Predictions of a model fitted to DFT for materials that may not exist (not first-principles results)

We ran an ML model of a learned potential on amorphous Sc45Al27Sb28 oxide and found that its ρ is 3.98 g/cm^3.

When Ba in Ta at 500 K is calculated with ML-r2SCAN meta-GGA, the ΔG_seg (bulk → GB) is -1.70 eV.

When Sn-ended CaSnO₃(010) covered by Na(110) is calculated with ML-r2SCAN+rVV10 with HSE06 band edges, the barrier height Φ_Bn is 0.34 eV.

When the cubic Ag₆Ge₄Si₆Sb₁₂O (100) surface (I4̄3m, #217) is calculated with ML-r2SCAN meta-GGA, the surface energy σ is 0.60 J/m^2.